Crystal, Symmetry, Case, Method, Result
NdRu4P12, Im-3, (310) surface, ML-RPBE, OH adsorption energy (RPBE) -0.7 eV
(010) ordered In0.25Ga1.75Se5 surface, "Cm, monoclinic", -, an ML model of the study of adsorption in HSE06 (starting from r2SCAN+rVV10's structures), O adsorption energy (HSE06) 1.6 eV
(100) Mg8 Os1 Rh8 Sn10 surface, "I-4m2, tetragonal", -, ML-RPBE, DFT-RPBE adsorption energy E_ads of H -0.4 eV
(10-10) O5 Rb3 Re1 surface, "P63, hexagonal", -, ML-RPBE, COOH adsorption energy (RPBE) -0.3 eV
(100) Ir2 Sr1 Ta1 Ti1 surface, "I-4m2, tetragonal", -, ML-RPBE, DFT-RPBE adsorption energy E_ads of H -0.7 eV
(101) C1 N1 Sc6 Sn2 surface, "P4/mmm, tetragonal", -, ML-RPBE, DFT-RPBE adsorption energy E_ads of N -2.2 eV
(12-31) Bi1 Cu2 V1 surface, "P-3, trigonal", -, ML-RPBE, DFT-RPBE adsorption energy E_ads of H -0.2 eV
(001) Se8 Tb6 Th1 surface, "C2/m, monoclinic", -, ML-r2SCAN, hydrogen adsorption energy calculated with the r²SCAN functional -0.5 eV